Crystal & Symmetry & Functional & Predicted absorption threshold measured from the band-gap energy [eV] \\
\hline
C$_{11}$H$_8$FIO & P$\bar{1}$, triclinic & ML-r2SCAN+rVV10 shifted to the HSE06 gap & 0.072 \\
C$_3$H$_7$RaN$_3$O$_3$S$_3$ & P2$_1$/c, monoclinic & ML-r2SCAN+rVV10 shifted to the HSE06 gap & 0.073 \\
YMnInS$_3$ & Pnma, orthorhombic & ML-r2SCAN shifted to the HSE06 gap & 0.162 \\
KTeF$_6$ & R$\bar{3}$m, rhombohedral & ML-r2SCAN shifted to the HSE06 gap & 0.706 \\